Estimates for ideal, clean interfaces

When an I41/amd TiO2(112)/R-3c NdAlO3(01-12) junction is calculated with surrogate r2SCAN+rVV10, the work per unit area to separate the interface into two free surfaces is 1.93 J/m².